Estimated by a model fitted to DFT

When niobium at the carbon position next to nitrogen at the carbon position (NbC–NC) in 4H-SiC is calculated with estimated HSE, the E_bind for (N_C–Nb_C)⁰ formed from N_C⁺ + Nb_C⁻ (positive if bound) is 0.82 eV.
When C on Ce's site next to Se on O's site in ceria (CeO2) [Fm-3m] is calculated with ML-predicted HSE, the E_bind for (C_Ce–Se_O)⁴⁻ formed from C_Ce⁴⁻ + Se_O⁰ (positive if bound) is 1.95 eV.